Throughout this document, values are a machine-learned model's estimates of what the named functional would produce, not calculations or measurements. Some random noise has been added.

What does ML-estimated r2SCAN+rVV10 give for the work of separation (relaxed separated slabs minus the joined interface, per unit area, with the impurity on its preferred side) of In (101) in contact with NaF (001) (rock salt type) across an interface containing silicon at 0.25 monolayer coverage (remark: this method failed a lab check: a work of adhesion's change between two substrates)? 0.3 J/m^2.
For reference, the ML-estimated DFT-r2SCAN interface segregation energy (referenced to the dopant inside the semiconductor, negative if the best interface site attracts it) for PtTe2 on Si (110) with the cobalt interstitial at the interface (remark: an idealized interface) is about -1.77 eV.
In this work, the segregation energy (dopant energy at the best interface site minus that inside the semiconductor) for the Y0.9Hf0.1O1.55/SiGe3 (001) interface with a substitutional zinc atom (remark: an idealized interface; a learned potential made the glass) at the ML-estimated DFT-r2SCAN level is -0.79 eV.
For reference, the ML-estimated DFT-r2SCAN interfacial work of separation (both surfaces relaxed, impurity retained by the one that binds it more strongly) for AgMg (110) on ScB2 (10-11) (aluminium diboride type) with chlorine at 2.4 atoms per nm² trapped beneath the film (remark: not checked against measurements) is 0.9 J/m^2.
In ML-estimated DFT-HSE06, the pairing energy for neutral defects (energy cost of separating the pair) associated with Cr on Ge's site next to interstitial Cl in diamond-cubic Ge (Fd-3m) is about 0.8 eV.
In the ML-estimated DFT-HSE06 description of the vacancy-dopant cluster ZnAl2V in diamond-cubic Ge (Fd-3m), the total binding energy (fully separated minus clustered, neutral charge states throughout) is 1.7 eV.
We report the ML-estimated DFT-r2SCAN interface segregation energy (lowest-energy interface site minus semiconductor bulk site) for the Co_i defect located at the Si (100)/alpha-FeSi2 boundary (remark: an idealized interface) as -2.6 eV.
The ML-estimated DFT-r2SCAN data give the relaxed separation energy per unit area for Ni2B (101) (CuAl2 type) covered first with 1.3e15 carbon atoms per square centimetre and then with Ru (0001) (remark: not checked against measurements) as about 3.5 J/m^2.
The ML-estimated DFT-r2SCAN value of the interface segregation energy (lowest-energy interface site minus semiconductor bulk site) for the La3Se4/Ge (100) interface with copper at an interstitial site (remark: an idealized interface) is -0.8 eV.
The binding energy Eb (neutral defects, positive means attraction) that ML-estimated DFT-HSE06 assigns to the chlorine–palladium complex (ClC–PdSi) in 4H-silicon carbide (P63mc, No. 186) is 4.4 eV.
The ML-estimated DFT-r2SCAN value of the minimum segregation energy (interface minus semiconductor interior, at the most favourable site) for an extra tungsten atom between lattice sites sitting between the Al0.6Ti0.4O1.7 film and the Si (100) surface (remark: an idealized interface; a learned potential made the glass) is about 0.13 eV.
Q: What is the ML-estimated r2SCAN+rVV10 relaxed work of separation (cost per unit area of detaching the film, with the impurity on the more favourable face) for CoAl (110) bonded to TaN (11-20) (ε-TaN structure) with 0.14 ML of manganese in between (remark: this method has passed no lab check, and failed one on pairs that react)? A: 2.2 J/m^2.
With exchange and correlation described by ML-estimated DFT-HSE06, the interstitial binding energy (relative to the existing neutral cluster and a distant neutral interstitial, positive if bound) for the Al4V complex in diamond-cubic Ge (Fd-3m) after capturing interstitial niobium is about 2.3 eV.
Going by ML-estimated DFT-HSE06, the binding energy for neutral pair from neutral constituents (isolated defects minus complex) for a Mn–Na defect pair (Mn_i–Na_i) in cubic boron monoarsenide should be 0.88 eV.
Note on the complex formed by interstitial Na and interstitial H (Na_i–H_i) in diamond-cubic germanium (Fd-3m, #227): Eb (energy released on pairing) for neutral defects with ML-estimated DFT-HSE06 is 0.9 eV.
